Machine-learning estimates, not calculations

## tetragonal TaAs (103)/orthorhombic Pd$_{7}$Se$_{4}$ (100)
estimated r2SCAN+rVV10 results
W$_{sep}$: 2.09 J m-2

## cubic LiF (100)/tetragonal Cu$_{2}$ZnGeTe$_{4}$ (001)
estimated r2SCAN+rVV10 results
W$_{sep}$: 0.25 J m-2

## cubic Yb (111)/trigonal CaIr$_{2}$P$_{2}$ (0001)
estimated r2SCAN+rVV10 results
remark: this method failed a lab check: work of separation
W$_{sep}$: 2.46 J m-2

## cubic SrTl (111)/trigonal BaZnO$_{2}$ (10$\bar{1}$0)
estimated r2SCAN+rVV10 results
remark: this method failed a lab check: work of separation
W$_{sep}$: 1.68 J m-2

## cubic Cu (110)/cubic ScPt$_{3}$ (100)
estimated r2SCAN+rVV10 results
W$_{sep}$: 3.46 J m-2

## hexagonal Zr$_{2}$InN (0001)/tetragonal MoSi$_{2}$ (001)
estimated r2SCAN+rVV10 results
W$_{sep}$: 4.4 J m-2

## Fm-3m Ir(110) on P42/mbc SeO2(100)
estimated r2SCAN+rVV10 results
remark: this method failed a lab check: work of separation
W$_{sep}$: 1.27 J m-2

## monoclinic Ni$_{3}$Sn$_{4}$ (20$\bar{1}$)/trigonal MgI$_{2}$ (0001)
estimated r2SCAN+rVV10 results
remark: this method failed a lab check: work of separation
W$_{sep}$: 0.27 J m-2

## orthorhombic PtSi (011)/orthorhombic Ti$_{2}$Se (010)
estimated r2SCAN+rVV10 results
W$_{sep}$: 2.99 J m-2

## hexagonal Lu (0001)/tetragonal Sn (100)
estimated r2SCAN+rVV10 results
W$_{sep}$: 2.64 J m-2

## Fm-3m Ag(111) on R-3c Al6Ge5(10-11)
estimated r2SCAN+rVV10 results
remark: this method failed a lab check: work of separation
W$_{sep}$: 1.63 J m-2

## orthorhombic SrRuO$_{3}$ (010)/cubic ScPt (110)
estimated r2SCAN+rVV10 results
W$_{sep}$: 4.28 J m-2

## orthorhombic Ni$_{2}$Si (100)/trigonal CaI$_{2}$ (0001)
estimated r2SCAN+rVV10 results
remark: this method failed a lab check: work of separation
W$_{sep}$: 0.5 J m-2

## cubic CdO (100)/cubic Bi$_{4}$Ge$_{3}$O$_{12}$ (100)
estimated r2SCAN+rVV10 results
W$_{sep}$: 0.52 J m-2

## P6422 TaSi2(0001) on Fd-3m MgCu2(111)
estimated r2SCAN+rVV10 results
W$_{sep}$: 4.22 J m-2

## tetragonal BaHBr (001)/tetragonal RbN$_{3}$ (001)
estimated r2SCAN+rVV10 results
W$_{sep}$: 0.42 J m-2

## R-3m Pt2Te3(0001) on Pnma Sr3SiO(100)
estimated r2SCAN+rVV10 results
remark: this method failed a lab check: work of separation
W$_{sep}$: 0.91 J m-2

## cubic Ni$_{3}$Si (111)/hexagonal BeO (11$\bar{2}$0)
estimated r2SCAN+rVV10 results
remark: this method failed a lab check: work of separation
W$_{sep}$: 1 J m-2

## Fd-3m YIr2(110) on Cmcm TiSi2(021)
estimated r2SCAN+rVV10 results
W$_{sep}$: 4.52 J m-2

## cubic ScS (100)/cubic Cu$_{3}$TaS$_{4}$ (100)
estimated r2SCAN+rVV10 results
remark: this method failed a lab check: work of separation
W$_{sep}$: 1.32 J m-2

## cubic ThP (100)/cubic AlP (100)
estimated r2SCAN+rVV10 results
remark: this method failed a lab check: work of separation
W$_{sep}$: 1.36 J m-2

## Sr (001)/NbN (001) (rock salt type)
estimated r2SCAN+rVV10 results
remark: this method has passed no lab check, and failed one on pairs that react
W$_{sep}$: 1.17 J m-2

## hexagonal HfB$_{2}$ (11$\bar{2}$0)/orthorhombic Li$_{2}$PdO$_{2}$ (011)
estimated r2SCAN+rVV10 results
remark: this method failed a lab check: work of separation
W$_{sep}$: 1.53 J m-2

## tetragonal W$_{2}$B (001)/cubic ZrW$_{2}$ (100)
estimated r2SCAN+rVV10 results
W$_{sep}$: 6.41 J m-2

## orthorhombic Cr$_{3}$C$_{2}$ (101)/cubic Cu (100)
estimated r2SCAN+rVV10 results
W$_{sep}$: 3.4 J m-2

## hexagonal Zn (0001)/hexagonal Co (0001)
estimated r2SCAN+rVV10 results
W$_{sep}$: 2.86 J m-2

## trigonal SrZn$_{2}$P$_{2}$ (0001)/rhombohedral RbSmS$_{2}$ (0001)
estimated r2SCAN+rVV10 results
W$_{sep}$: 0.26 J m-2

## Fm-3m La(111) on Im-3m Nb(110)
estimated r2SCAN+rVV10 results
W$_{sep}$: 2.78 J m-2

## tetragonal Ta$_{3}$B$_{2}$ (111)/cubic Co$_{2}$MnGe (111)
estimated r2SCAN+rVV10 results
W$_{sep}$: 5.32 J m-2

## I-42m Cu₂ZnGeS₄(001)/Fm-3m MgS(100)
estimated r2SCAN+rVV10 results
W$_{sep}$: 0.8 J m-2

## cubic YB$_{12}$ (111)/orthorhombic Ga (100)
estimated r2SCAN+rVV10 results
W$_{sep}$: 2.28 J m-2

## cubic Ir (100)/cubic LaSe (100)
estimated r2SCAN+rVV10 results
W$_{sep}$: 3.05 J m-2